Output of a DFT surrogate for real and hypothetical materials (not first-principles results):

[ML-r2SCAN+rVV10 with HSE06 band edges] film of Mo₂N (101) (I4₁/amd) on InGaO₃ (0001) (P6₃/mmc) (remark: this method failed a lab check): ΦBn = -0.15 eV
[ML-r2SCAN+rVV10 with HSE06 band edges] film of CoPt (100) (P4/mmm) on CaSnF₆ (011̄2) (R3̄) (remark: this method failed a lab check): ΦBn = 1.24 eV
[ML-r2SCAN+rVV10 with HSE06 band edges] film of CuSe₂ (010) (Pnnm) on GdNbO₄ (010) (C2/c) (remark: this method failed a lab check; 4f levels left out): ΦBn = 2.24 eV
[ML-r2SCAN+rVV10 with HSE06 band edges] film of Ir (110) (Fm3̄m) on FeSi (100) (P2₁3) (remark: this method failed a lab check): ΦBn = 0.76 eV
[ML-r2SCAN+rVV10 with HSE06 band edges] film of Mo₅Si₃ (110) (I4/mcm) on CaO₂ (001) (I4/mmm) (remark: this method failed a lab check): ΦBn = 3.53 eV
[ML-r2SCAN+rVV10 with HSE06 band edges] film of CuTe (001) (Pmmn) on CuGaS₂ (101) (I4̄2d) (remark: this method failed a lab check): ΦBn = 1.39 eV
[ML-r2SCAN+rVV10 with HSE06 band edges] film of TaSi₂ (0001) (P6₄22) on Si₂N₂O (010) (Cmc2₁), lattice match 3 (remark: this method failed a lab check): ΦBn = 3.87 eV
[ML-r2SCAN+rVV10 with HSE06 band edges] film of Er (0001) (P6₃/mmc) on ZnSnSb₂ (101) (I4̄2d) (remark: this method failed a lab check; 4f levels left out): ΦBn = 0.28 eV
[ML-r2SCAN+rVV10 with HSE06 band edges] film of ThNi₂ (0001) (P6/mmm) on GeTe (112̄0) (R3m) (remark: this method failed a lab check): ΦBn = 0.59 eV
[ML-r2SCAN+rVV10 with HSE06 band edges] Pm-3m LuMg(100) on Cmc21 Cs2Se3(010) (remark: this method failed a lab check): ΦBn = 0.35 eV
[ML-r2SCAN+rVV10 with HSE06 band edges] film of CuMnAs (001) (P4/nmm) on AlGa₃N₄ (010) (Cm) [wurtzite (11-20)] (remark: this method failed a lab check): ΦBn = 1.52 eV
[ML-r2SCAN+rVV10 with HSE06 band edges] Fd-3m ZrMo2(110) on P3121 GeO2(10-11) (remark: this method failed a lab check): ΦBn = 0.27 eV